Calculated results with some random noise added

- zinc-blende GaAs (F-43m), Zn on Ga's site next to a vacancy of Ga: approximate HSE06 (remark: the host may rearrange around Zn_Ga–v_Ga(-1); Zn_Ga–v_Ga can rearrange into a lower defect; v_Ga can rearrange into a lower defect) pair binding energy (Zn$_{\mathrm{Ga}}$[−] + V$_{\mathrm{Ga}}$[0] -> (Zn$_{\mathrm{Ga}}$-V$_{\mathrm{Ga}}$)[−], isolated defects minus complex) 0.39 eV
- o-hafnium(IV) oxide (Pca2$_1$, no. 29), H interstitial complexed with the H interstitial: approximate HSE06 pair binding energy (neutral pair from neutral constituents, isolated defects minus complex) 3.06 eV